trigonal Ba₂Mg₂O₂SeTe (P3m1, No. 156), at T = 300 K / ML-r²SCAN / lattice thermal conductivity without isotope scattering: 3.7 W/m·K
HgAl4As4S (R3m) / ML-r2SCAN+rVV10 / average LTC at 300 K excluding isotope scattering, from r2SCAN Boltzmann transport calculations: 7.1 W/m·K
Ca12Mg2Sn3HgTe18 (P4mm), at 300 K / ML-r2SCAN+rVV10 / lattice thermal conductivity without isotope scattering: 2.01 W/m·K
orthorhombic MnN₁₂Ni₄O₄P₆ (Pmc2₁, No. 26), at T = 300 K / ML-r²SCAN / lattice thermal conductivity without isotope scattering: 10.1 W/m·K
orthorhombic Cd₂S₃Se₃Si₂ (Pna2₁, No. 33) / ML-r²SCAN / average LTC at 300 K excluding isotope scattering, from r2SCAN Boltzmann transport calculations: 1.82 W/m·K
tetragonal InO₃Sn (P4/mcc, No. 124) / ML-r2SCAN+rVV10 / average LTC at 300 K excluding isotope scattering, from r2SCAN Boltzmann transport calculations: 11.6 W/m·K
hexagonal AgSSeY (P6₃, No. 173), temperature: 300 / ML-r2SCAN+rVV10 / average LTC at 300 K excluding isotope scattering, from r2SCAN Boltzmann transport calculations: 1.00 W/m·K
rhombohedral AlFeO₆Y₂ (R3̄, No. 148), at T = 300 K / ML-r2SCAN+U / lattice thermal conductivity without isotope scattering: 3.5 W/m·K
BaTaYO6 (P312), at 300 K / ML-r²SCAN / lattice thermal conductivity without isotope scattering: 2.18 W/m·K
triclinic Rb₂Co(H₂P₂O₇)₂·2H₂O (P1̄, No. 2), at T = 300 K / ML-r2SCAN+U / lattice thermal conductivity without isotope scattering: 1.02 W/m·K
tetragonal NbO₄Sm (I4₁/amd, No. 141), at T = 300 K / ML-r²SCAN / lattice thermal conductivity without isotope scattering: 7.4 W/m·K
rhombohedral FOY (R3̄m, No. 166), temperature: 300 / ML-r²SCAN / average LTC at 300 K excluding isotope scattering, from r2SCAN Boltzmann transport calculations: 7.6 W/m·K